# Predictions of a model fitted to DFT for known or invented materials (not simulated directly)

[an ML model of a dielectric-dependent hybrid + SOC] NaTaO3/LaScO3 heterojunction, pseudomorphic on NdScO3(001) (remark: this method failed a lab check): band offset VBM(NaTaO3) − VBM(LaScO3) = -0.03 eV
[an ML model of a dielectric-dependent hybrid + SOC] β-Ga1.25Al0.75O3/β-AlGaO3 heterojunction, pseudomorphic on β-Ga2O3(010) (remark: this method failed a lab check): band offset VBM(β-Al0.75Ga1.25O3) − VBM(β-AlGaO3) = 0.03 eV
[an ML model of a dielectric-dependent hybrid + SOC] AgNbO3/Sr0.5Pb0.5Hf0.25Ti0.75O3 on PbHfO3(001) (remark: this method failed a lab check): band offset VBM(AgNbO3) − VBM(Sr0.5Pb0.5Hf0.25Ti0.75O3) = 0.01 eV
[an ML model of a dielectric-dependent hybrid + SOC] PbTiO3/Sr0.5Ca0.5Hf0.75Sn0.25O3 on NaTaO3(001) (remark: this method failed a lab check): band offset VBM(PbTiO3) − VBM(Sr0.5Ca0.5Hf0.75Sn0.25O3) = 1.71 eV
[an ML model of a dielectric-dependent hybrid + SOC] YScO3/CaHf0.5Sn0.5O3 on LaInO3(001) (remark: this method failed a lab check): band offset VBM(YScO3) − VBM(CaHf0.5Sn0.5O3) = 0.73 eV
[an ML model of a dielectric-dependent hybrid + SOC] Bi0.5La0.5ScO3/Ba0.5Sr0.5Hf0.25Sn0.75O3 heterojunction, pseudomorphic on KTa0.75Nb0.25O3(001) (remark: this method failed a lab check): band offset VBM(La0.5Bi0.5ScO3) − VBM(Ba0.5Sr0.5Hf0.25Sn0.75O3) = 1.56 eV
[an ML model of a dielectric-dependent hybrid + SOC] LaScO3/SrSnO3 heterojunction, pseudomorphic on Sr0.5Pb0.5HfO3(001) (remark: this method failed a lab check): band offset VBM(LaScO3) − VBM(SrSnO3) = 0.60 eV
[an ML model of a dielectric-dependent hybrid + SOC] La0.5Bi0.5Al0.75Sc0.25O3/SrTiO3 heterojunction, pseudomorphic on BaTiO3(001) (remark: this method failed a lab check): band offset VBM(La0.5Bi0.5Al0.75Sc0.25O3) − VBM(SrTiO3) = 0.02 eV
[an ML model of a dielectric-dependent hybrid + SOC] BaTiO3/Ca0.5Sr0.5HfO3 heterojunction, pseudomorphic on K0.5Na0.5NbO3(001) (remark: this method failed a lab check): band offset VBM(BaTiO3) − VBM(Sr0.5Ca0.5HfO3) = 0.78 eV
[an ML model of a dielectric-dependent hybrid + SOC] Pb0.5Sr0.5HfO3/LaIn0.25Sc0.75O3 heterojunction, pseudomorphic on PbZrO3(001) (remark: this method failed a lab check): band offset VBM(Sr0.5Pb0.5HfO3) − VBM(LaSc0.75In0.25O3) = 0.70 eV
[an ML model of a dielectric-dependent hybrid + SOC] β-Ga2O3/β-Ga1.75Al0.25O3 heterojunction, pseudomorphic on β-Al0.5Ga1.5O3(−201) (remark: this method failed a lab check): band offset VBM(β-Ga2O3) − VBM(β-Al0.25Ga1.75O3) = 0.03 eV
[an ML model of a dielectric-dependent hybrid + SOC] SrTi0.25Sn0.75O3/BaGe0.25Ti0.75O3 heterojunction, pseudomorphic on BaTiO3(001) (remark: this method failed a lab check): band offset VBM(SrSn0.75Ti0.25O3) − VBM(BaTi0.75Ge0.25O3) = -0.62 eV
[an ML model of a dielectric-dependent hybrid + SOC] PbTiO3/AgSbO3 heterojunction, pseudomorphic on PbTiO3(001) (remark: this method failed a lab check): band offset VBM(PbTiO3) − VBM(AgSbO3) = 0.48 eV
[an ML model of a dielectric-dependent hybrid + SOC] β-In0.5Ga1.5O3/β-Al0.75In0.5Ga0.75O3 on β-Ga2O3(−201) (remark: this method failed a lab check): band offset VBM(β-In0.5Ga1.5O3) − VBM(β-Al0.75In0.5Ga0.75O3) = 0.04 eV
[an ML model of a dielectric-dependent hybrid + SOC] PbHf0.75Ti0.25O3/PbHf0.5Ti0.5O3 on CaZrO3(001) (remark: this method failed a lab check): band offset VBM(PbHf0.75Ti0.25O3) − VBM(PbHf0.5Ti0.5O3) = -0.04 eV
[an ML model of a dielectric-dependent hybrid + SOC] K0.5Na0.5Ta0.75Sb0.25O3/KTaO3 heterojunction, pseudomorphic on BaTiO3(001) (remark: this method failed a lab check): band offset VBM(K0.5Na0.5Ta0.75Sb0.25O3) − VBM(KTaO3) = -0.16 eV
[an ML model of a dielectric-dependent hybrid + SOC] β-Al0.25In0.5Ga1.25O3/β-In0.5Al0.5GaO3 heterojunction, pseudomorphic on β-Al0.25Ga1.75O3(010) (remark: this method failed a lab check): band offset VBM(β-Al0.25In0.5Ga1.25O3) − VBM(β-Al0.5In0.5GaO3) = -0.07 eV
[an ML model of a dielectric-dependent hybrid + SOC] Ca0.5Sr0.5TiO3/YScO3 heterojunction, pseudomorphic on NdGaO3(001) (remark: this method failed a lab check): band offset VBM(Sr0.5Ca0.5TiO3) − VBM(YScO3) = 0.13 eV
[an ML model of a dielectric-dependent hybrid + SOC] LaSc0.25Ga0.75O3/LaScO3 heterojunction, pseudomorphic on Sr0.5Pb0.5Ti0.75Ge0.25O3(001) (remark: this method failed a lab check): band offset VBM(LaGa0.75Sc0.25O3) − VBM(LaScO3) = -0.11 eV
[an ML model of a dielectric-dependent hybrid + SOC] PbHf0.75Sn0.25O3/LaScO3 on La0.5Bi0.5Al0.25In0.75O3(001) (remark: this method failed a lab check): band offset VBM(PbHf0.75Sn0.25O3) − VBM(LaScO3) = 0.68 eV
[an ML model of a dielectric-dependent hybrid + SOC] Pb0.5Ba0.5HfO3/LaScO3 heterojunction, pseudomorphic on BaHf0.5Sn0.5O3(001) (remark: this method failed a lab check): band offset VBM(Ba0.5Pb0.5HfO3) − VBM(LaScO3) = 0.36 eV
[an ML model of a dielectric-dependent hybrid + SOC] Pb0.5Sr0.5TiO3/PbSnO3 heterojunction, pseudomorphic on Ba0.5Pb0.5SnO3(001) (remark: this method failed a lab check): band offset VBM(Sr0.5Pb0.5TiO3) − VBM(PbSnO3) = 0.35 eV
[an ML model of a dielectric-dependent hybrid + SOC] AgNbO3/Na0.5K0.5NbO3 heterojunction, pseudomorphic on SrHf0.5Ti0.5O3(001) (remark: this method failed a lab check): band offset VBM(AgNbO3) − VBM(K0.5Na0.5NbO3) = 0.59 eV
[an ML model of a dielectric-dependent hybrid + SOC] BaTiO3/LaAlO3 heterojunction, pseudomorphic on Ba0.5Sr0.5HfO3(001) (remark: this method failed a lab check): band offset VBM(BaTiO3) − VBM(LaAlO3) = 0.22 eV
[an ML model of a dielectric-dependent hybrid + SOC] BaHf0.5Ge0.5O3/PbSnO3 on KTaO3(001) (remark: this method failed a lab check): band offset VBM(BaHf0.5Ge0.5O3) − VBM(PbSnO3) = -0.75 eV
[an ML model of a dielectric-dependent hybrid + SOC] Ba0.5Pb0.5SnO3/Ba0.5Sr0.5Zr0.75Sn0.25O3 on LaScO3(001) (remark: this method failed a lab check): band offset VBM(Ba0.5Pb0.5SnO3) − VBM(Ba0.5Sr0.5Zr0.75Sn0.25O3) = 0.55 eV
[an ML model of a dielectric-dependent hybrid + SOC] KNbO3/AgNb0.5Ta0.5O3 heterojunction, pseudomorphic on KNb0.5Sb0.5O3(001) (remark: this method failed a lab check): band offset VBM(KNbO3) − VBM(AgTa0.5Nb0.5O3) = -0.54 eV
[an ML model of a dielectric-dependent hybrid + SOC] PbTiO3/LaGaO3 heterojunction, pseudomorphic on GdScO3(001) (remark: this method failed a lab check): band offset VBM(PbTiO3) − VBM(LaGaO3) = 1.18 eV
[an ML model of a dielectric-dependent hybrid + SOC] BiLu0.25Al0.75O3/KSb0.25Ta0.75O3 heterojunction, pseudomorphic on YInO3(001) (remark: this method failed a lab check): band offset VBM(BiAl0.75Lu0.25O3) − VBM(KTa0.75Sb0.25O3) = 0.67 eV
[an ML model of a dielectric-dependent hybrid + SOC] LaScO3/LaSc0.5Lu0.5O3 on Ca0.5Pb0.5Sn0.5Ti0.5O3(001) (remark: this method failed a lab check): band offset VBM(LaScO3) − VBM(LaSc0.5Lu0.5O3) = -0.31 eV
[an ML model of a dielectric-dependent hybrid + SOC] AgNbO3/KTaO3 on Ba0.5Sr0.5Zr0.5Ti0.5O3(001) (remark: this method failed a lab check): band offset VBM(AgNbO3) − VBM(KTaO3) = 0.71 eV
[an ML model of a dielectric-dependent hybrid + SOC] β-Al0.25In0.25Ga1.5O3/β-Ga1.25Al0.75O3 heterojunction, pseudomorphic on β-AlIn0.25Ga0.75O3(010) (remark: this method failed a lab check): band offset VBM(β-Al0.25In0.25Ga1.5O3) − VBM(β-Al0.75Ga1.25O3) = 0.00 eV